ErAl6SiPt18C3 in #123 by ML-r²SCAN => hydrostatic bulk modulus 231 GPa
Hf2FeCoIr2Ga2 in P-4m2 by ML-r²SCAN => hydrostatic bulk modulus 197 GPa
HfNb5C5 (hafnium niobium carbide) in #12 by ML-r²SCAN => hydrostatic bulk modulus 264 GPa
Cr6O2N in #162 by ML-r²SCAN => hydrostatic bulk modulus 141 GPa
Mg3AuAl3Si2 in P213 by ML-r²SCAN => hydrostatic bulk modulus 81 GPa
La2PSeF in #12 by ML-r²SCAN => hydrostatic bulk modulus 63 GPa
Sr2YCu2RhO7 in #46 by ML-r2SCAN+U => hydrostatic bulk modulus 129 GPa
BaK2F7 (barium potassium fluoride) in #12 by ML-r²SCAN => hydrostatic bulk modulus 32 GPa
Ca3B2N4 in P21 by ML-r²SCAN => hydrostatic bulk modulus 80 GPa
Ir9C2La3 in #164 by ML-r²SCAN => hydrostatic bulk modulus 209 GPa
ordered In1.5Ga1.5S7 in #10 by ML-r2SCAN+rVV10 => hydrostatic bulk modulus 30 GPa
Mg7Ga5 intermetallic in #12 by ML-r²SCAN => hydrostatic bulk modulus 50 GPa
Nb14MoPt intermetallic in #123 by ML-r²SCAN => hydrostatic bulk modulus 195 GPa
V2CoGe (vanadium cobalt germanide) in #131 by ML-r²SCAN => hydrostatic bulk modulus 187 GPa
Nb4CoCuP2 (niobium cobalt copper phosphide) in #6 by ML-r²SCAN => hydrostatic bulk modulus 207 GPa
manganese disulfide in #205 by ML-r2SCAN+rVV10 => hydrostatic bulk modulus 68 GPa
La2Au6Pt3 in P-62m by ML-r²SCAN => hydrostatic bulk modulus 124 GPa
Sc4PtZn2Ga intermetallic in #166 by ML-r²SCAN => hydrostatic bulk modulus 98 GPa
CaSr3Si2 in Pmc21 by ML-r²SCAN => hydrostatic bulk modulus 33 GPa
Al2ZrN3 (aluminum zirconium nitride) in #186 by ML-r²SCAN => hydrostatic bulk modulus 215 GPa
CaY7AlGa16Au7 in #2 by ML-r²SCAN => hydrostatic bulk modulus 88 GPa
CrCo2Ir intermetallic in #63 by ML-r²SCAN => hydrostatic bulk modulus 189 GPa
Ba2Ti12Co9GeAu3 in #25 by ML-r²SCAN => hydrostatic bulk modulus 83 GPa
La2Mg2Te5O16 in #2 by ML-r²SCAN => hydrostatic bulk modulus 54 GPa
BiMnCo4 intermetallic in #216 by ML-r²SCAN => hydrostatic bulk modulus 133 GPa
CaCu2Si (calcium copper silicide) in #141 by ML-r²SCAN => hydrostatic bulk modulus 74 GPa
ScMn2BiO5 (scandium manganese bismuth oxide) in #187 by ML-r²SCAN => hydrostatic bulk modulus 122 GPa
Sr2Mg6RhIr intermetallic in #225 by ML-r²SCAN => hydrostatic bulk modulus 47 GPa
LaZnGa6 intermetallic in #123 by ML-r²SCAN => hydrostatic bulk modulus 72 GPa
Sr2GeTe2S2 in P21/m by ML-r2SCAN+rVV10 => hydrostatic bulk modulus 35 GPa
ordered V3In0.5Al0.5 in #200 by ML-r²SCAN => hydrostatic bulk modulus 116 GPa
LaYMnGa2Cu3Te in #216 by ML-r²SCAN => hydrostatic bulk modulus 80 GPa